# Values estimated by a neural network for known or invented materials (not calculations)

1. Ag$_{2}$Cl$_{4}$Hg$_{3}$Se$_{2}$ in No. 12, (10$\bar{1}$) face: ML-DFT (r2SCAN) ionization potential 6.04 eV
2. MnIr2O6 in P-31m, (0001) surface: ML-DFT (r2SCAN) ionization potential 5.79 eV
3. BaCa$_{6}$Mg$_{3}$O$_{27}$Si$_{8}$Sn$_{2}$ in No. 3, (010) face: ML-r²SCAN+rVV10 ionization potential 4.69 eV
4. As$_{6}$GeMg$_{2}$SSi$_{2}$Zn$_{2}$ in No. 1, (100) face: ML-DFT (r2SCAN) ionization potential 5.27 eV
5. C17H16N4S in P-1, (001) surface: ML-r²SCAN+rVV10 ionization potential 5.03 eV
6. SnSrTe$_{4}$Tl$_{4}$ in No. 70, (010) face: ML-r²SCAN+rVV10 ionization potential 4.33 eV
7. GeS$_{2}$TeTl$_{2}$ in No. 63, (010) face: ML-r²SCAN+rVV10 ionization potential 4.67 eV
8. Ca2NbN3 in C2/c, (10-1) surface: ML-DFT (r2SCAN) ionization potential 3.45 eV
9. MoO$_{6}$Te in No. 15, (010) face: ML-DFT (r2SCAN) ionization potential 8.51 eV
10. CuF$_{2}$O$_{2}$Rb$_{3}$ in No. 71, (010) face: ML-r²SCAN+rVV10 ionization potential 2.99 eV
11. Al$_{3}$Ca$_{6}$O$_{12}$Rh in No. 8, (001) face: ML-DFT (r2SCAN) ionization potential 3.99 eV
12. NaTlTe2 in I-42d, (100) surface: ML-DFT (r2SCAN) ionization potential 5.38 eV
13. La$_{3}$LuN$_{4}$ in No. 65, (010) face: ML-DFT (r2SCAN) ionization potential 2.76 eV
14. HgSe$_{3}$Ti in No. 162, (0001) face: ML-r²SCAN+rVV10 ionization potential 5.68 eV
15. CsO$_{12}$P$_{3}$Zr$_{2}$ in No. 167, (0001) face: ML-r²SCAN+rVV10 ionization potential 5.74 eV
16. Rb2PaSi3O9 in P63/m, (11-20) surface: ML-DFT (r2SCAN) ionization potential 2.94 eV